Predictions of a model fitted to DFT for possibly hypothetical materials (not first-principles results).

zinc chromium titanium oxide (ZnCr₂TiO₆) [R3] by ML-r2SCAN+U → distance to the next valence band of its spin 0.019 eV
LuMnSiAg₃S₆ [P2₁/c] by ML-r²SCAN → distance to the next valence band of its spin 0.007 eV
CaLa₆Mg₂Cr₃O₁₂ [P2₁2₁2] by ML-r2SCAN+U → distance to the next valence band of its spin 0.015 eV
yttrium manganese aluminum sulfide (Y₃MnAlS₇) [P6₃] by ML-r²SCAN → distance to the next valence band of its spin 0.001 eV
lanthanum vanadium oxide (La₂VO₅) [C2/c] by ML-r2SCAN+U → distance to the next valence band of its spin 0.003 eV
Ce₂Sc₂O₅S₂ [I4/mmm] by ML-r²SCAN → distance to the next valence band of its spin 0.007 eV
potassium lanthanum cerium telluride (K₂LaCeTe₄) [P2/m] by ML-r2SCAN+rVV10 → distance to the next valence band of its spin 0.756 eV
mercury neptunium vanadium chloride (HgNpVCl₆) [P312] by ML-r2SCAN+U+rVV10 → distance to the next valence band of its spin 0.122 eV